{"compound": "ZnHgS", "space_group": "No. 14", "system": "N dopant on a S site", "method": "ML-r²SCAN with HSE06 band edges", "remark": "further charges may be stable", "(0/-1) CTL above the VBM [eV]": 0.07}
{"compound": "P6/mmm YbSi2(11-20) on P63/mmc YSF(0001)", "method": "ML-r²SCAN+rVV10", "remark": "this method failed a lab check", "ideal work of separation (W_sep) [J m-2]": 0.85}
{"compound": "(11-22) KNaLiBaInTe3 surface", "space_group": "No. 156", "method": "ML-r²SCAN+rVV10", "ionization energy [eV]": 3.88}
{"compound": "Ba6IrPd2", "space_group": "I4mm", "method": "ML-r²SCAN", "estimated bandgap [eV]": 0.00}
{"compound": "amorphous Hf13.8Si13.5B7.3O65.5", "method": "ML-r²SCAN", "remark": "a learned potential made the glass", "εs": 8.1}
{"compound": "Pd5B2/Ge(001) Schottky junction", "method": "ML-r²SCAN", "interface energy E_int [J m-2]": 0.30}
{"compound": "(1 0 2) Os3Sn surface", "space_group": "No. 123", "method": "ML-RPBE", "E_ads of CO (RPBE) [eV]": -1.79}
{"compound": "Cd0.9375Zn0.0625Te/Zn0.3125Cd0.1875Mg0.5Te heterojunction, strained to CdTe (001)", "method": "ML-HSE06 with spin–orbit coupling", "remark": "this method failed a lab check", "hole barrier from Zn0.0625Cd0.9375Te into Zn0.3125Cd0.1875Mg0.5Te [eV]": 0.26}
{"compound": "(2 -1 1) SiSO4 surface", "space_group": "No. 1", "system": "from the bulk band edges", "method": "ML-HSE", "ionization energy [eV]": 8.68}
{"compound": "(0 0 1) LaY6B6IrRh4 surface", "space_group": "No. 139", "method": "ML-r²SCAN", "E_vac − EF [eV]": 2.68}
{"compound": "Na6Y5Ta9S22", "space_group": "No. 194", "method": "ML-r²SCAN", "shear modulus G [GPa]": 47.6}
{"compound": "ThAl2GeN4", "space_group": "No. 115", "method": "ML-r²SCAN", "estimated bandgap [eV]": 0.13}